Estimates, from a fitted model

Columns: ML-estimated phonon thermal conductivity [W/(m K)]; ML-estimated melting point [K]; ML-estimated volume per atom V₀ [Å³/atom]; ML-estimated heat conductivity [W/m·K]; ML-estimated Debye temperature [K]
TlO, 2.51, 970, 17.6, 1.95, 160
LuZnAu (F-43m), 3.49, 1500, 19.7, 26.8, 210
RbCuSe<sub>4</sub>, 0.87, 750, 27, 0.81, 170
Ba<sub>3</sub>GaSb<sub>3</sub>, 0.81, 1300, 38, 0.86, 180
Dy<sub>0.84</sub>Tm<sub>0.16</sub>Al<sub>2</sub>, 4.51, 1700, 20, 15.5, 390
O<sub>5</sub>Al<sub>2</sub>Ir<sub>6</sub>, 30.8, 1900, 11.4, 37.3, 370
Co<sub>2</sub>AgS<sub>2</sub> (I4/mmm), 3.53, 1200, 15.5, 6.4, 280
Be2EuAs2, 10.1, 1800, 18.6, 8.7, 350
Ca<sub>2</sub>ZnAs<sub>2</sub>, 1.92, 1600, 24, 2.11, 330
SrLiP (P63/mmc), 3.36, 1600, 22, 3.53, 390
BaPt<sub>2</sub>S<sub>2.96</sub>Se<sub>0.04</sub> (P4<sub>1</sub>2<sub>1</sub>2), 2.60, 1400, 23, 2.04, 160
BaLuAgTe<sub>3</sub> (P2<sub>1</sub>/m), 0.99, 1400, 31, 0.79, 170
FePdSi<sub>6</sub>, 7.6, 1200, 14.4, 8.1, 550
RuSn<sub>3</sub>, 1.77, 1300, 21, 6.8, 250
Ca<sub>0.931</sub>Sr<sub>0.049</sub>Fe<sub>4</sub>Sb<sub>12.08</sub>, 1.61, 1100, 22, 1.79, 290
NbSiNi, 12.1, 2000, 13.5, 11.1, 480
MgGe<sub>6</sub>O, 4.46, 880, 21, 3.24, 310
Sb<sub>6</sub>PtRu, 2.15, 1200, 25, 2.61, 240
P2S2Se, 2.44, 550, 24, 2.26, 200
Cu3SiP7, 5.6, 1200, 17.0, 3.88, 430
Ho<sub>0.0094</sub>Y<sub>0.9306</sub>Ni<sub>4</sub>Bi<sub>12.07</sub>, 0.90, 820, 26, 7.7, 160
NdMg<sub>2</sub>As<sub>2</sub>, 5.9, 1900, 24, 4.99, 330
GaSb<sub>2</sub>Rh<sub>5</sub>, 3.06, 1600, 15.5, 14.7, 290
Nb0.86CoSb0.99Bi0.01, 4.53, 1700, 17.7, 8.3, 370